Surrogate-model predictions

| Compound | Method | Remark | Work of separation W_sep [J m⁻²] |
|---|---|---|---|
| I4/mcm Ta2Si(101) on I4/mmm Ba2HfS4(001) | estimated r2SCAN+rVV10 | this method failed a lab check: work of separation | 1.4 |
| hexagonal WB2(0001) covered by cubic VIr3(111) | estimated r2SCAN+rVV10 | - | 5.97 |
| cubic MgTe2(100) covered by tetragonal Zr3GeO8(001) | estimated r2SCAN+rVV10 | - | 0.77 |
| Cmcm YSi(010) on Pmn21 Cu2HgSiS4(010) | estimated r2SCAN+rVV10 | this method failed a lab check: work of separation | 1.48 |
| cubic ThO2(110) covered by cubic BaO(100) | estimated r2SCAN+rVV10 | - | 1.37 |
| cubic TiIr3(110) covered by tetragonal IrO2(100) | estimated r2SCAN+rVV10 | - | 3.71 |
| Cmcm Zr3AlN(001) on Fd-3m C(111) | estimated r2SCAN+rVV10 | this method failed a lab check: work of separation | 5.24 |
| orthorhombic CdP2(010) covered by hexagonal Nb3Se4(10-10) | estimated r2SCAN+rVV10 | this method failed a lab check: work of separation | 1.15 |
| Pd(001) on Y-ended YB2(0001) (aluminium diboride structure) | estimated r2SCAN+rVV10 | this method has passed no lab check, and failed one on pairs that react | 4.55 |
| P4/mmm TaRu(101) on P63/mmc La(0001) | estimated r2SCAN+rVV10 | - | 2.94 |
| zabuyelite-type Li2CO3(001)/Hf(0001) interface | estimated r2SCAN+rVV10 | this method failed a lab check: a work of adhesion's change between two substrates | 0.48 |
| orthorhombic perovskite-type LaScO3(100)/Ni(001) interface | estimated r2SCAN+rVV10 | this method failed a lab check: a work of adhesion's change between two substrates | 1.79 |
| tetragonal Hf5Te4(110) covered by monoclinic NbAs2(001) | estimated r2SCAN+rVV10 | - | 1.62 |
| monoclinic TlAsS2(001) covered by tetragonal V3B2(100) | estimated r2SCAN+rVV10 | this method failed a lab check: work of separation | 3.33 |
| orthorhombic ZrGe2(010) covered by tetragonal Ta2Se(001) | estimated r2SCAN+rVV10 | - | 1.08 |
| Fm-3m InTe(100) on Im-3m Li(110) | estimated r2SCAN+rVV10 | - | 1.41 |
| cubic Co2FeAl(100) covered by tetragonal SrGa4(112) | estimated r2SCAN+rVV10 | - | 3.41 |
| rock salt-type ScN(001)/Ta(110) interface | estimated r2SCAN+rVV10 | this method failed its lab check | 2.34 |
| P63/mmc Ti(0001) on P63/mmc MoSe2(0001) | estimated r2SCAN+rVV10 | this method failed a lab check: work of separation | 1.85 |
| P4/mbm Mo3B2(100) on Fm-3m Pt(110) | estimated r2SCAN+rVV10 | - | 5.55 |
| Ibam V6Si5(010) on P63/mmc Ho(0001) | estimated r2SCAN+rVV10 | - | 3.5 |
| Cu(001) on TiSi2(111) (C54 structure) | estimated r2SCAN+rVV10 | this method has passed no lab check, and failed one on pairs that react | 2.93 |
| B-terminated rhenium diboride-type ReB2(0001)/Au(001) interface | estimated r2SCAN+rVV10 | this method has passed no lab check, and failed one on pairs that react | 1.78 |
| cubic TbMg(110) covered by hexagonal Ti2GaC(0001) | estimated r2SCAN+rVV10 | - | 2.81 |